# Neural-network predictions for materials that may not exist (not calculations)

Formula  Method  Remark  Result
platinum in aluminum at 750 K  ML-r²SCAN  -  Gibbs energy of GB segregation -0.6 eV
germanium-silicon-sulfur glass (49 at.% Ge, 5 at.% Si and 46 at.% S)  ML-r²SCAN+rVV10  a learned potential made the glass  formation energy per atom -0.2 eV atom⁻¹
β-Al0.5In0.25Ga1.25O3/β-AlIn0.5Ga0.5O3 on β-Al1.25In0.5Ga0.25O3(001)  an ML model of a dielectric-dependent hybrid + spin-orbit coupling  this method failed a lab check  conduction band offset ΔEc (positive if lower in β-Al0.5In0.25Ga1.25O3) -0.1 eV
Si17.3B10.8La5Ge2.9O64 glass  ML-r²SCAN+rVV10  a learned potential made the glass  density (d) 3.0 g/cc